# Neural-network predictions for real and hypothetical materials (not calculations)

## (001)-oriented AuCo2O16ScSn4 surface (P-1, no. 2), from the bulk band edges
ML-r2SCAN results
ionization potential (IP): 7.3 eV

## Li3CuO2 (lithium copper oxide) (Ibam, no. 72), F_O center
ML-HSE06 results
remark: further charges may be stable
donor level (0/+1) above E_v: 2.1 eV